Estimated by a model fitted to DFT

{"compound": "romarchite (SnO)", "system": "nearest-neighbor pair of an yttrium atom occupying a tin site and carbon substituting for tin", "method": "surrogate HSE06", "binding energy (positive if they attract) (C_Sn(0) + Y_Sn(+1) → C_Sn–Y_Sn(+1)) [eV]": 0.55}
{"compound": "θ-Al2O3", "space_group": "C2/m", "system": "Zn on the Al sublattice directly beside In substituting for Al", "method": "ML-estimated HSE06", "binding energy (positive if they attract) (Fermi level at mid-gap) [eV]": 0.02}
{"compound": "CuAu-I ordered InGaAs2", "space_group": "P-4m2", "system": "C_In-Mo_In complex, an ordered alloy", "method": "ML-predicted HSE06", "defect-pair binding energy for C_In(+1) + Mo_In(+1) → C_In–Mo_In(+2) [eV]": -0.12}
{"compound": "zinc-blende GaAs", "space_group": "F-43m", "system": "1NN complex of the N_As substitutional defect with a single F interstitial", "method": "surrogate HSE06", "binding energy (positive if they attract) (N_As(0) + F_i(+1) → N_As–F_i(+1)) [eV]": 0.53}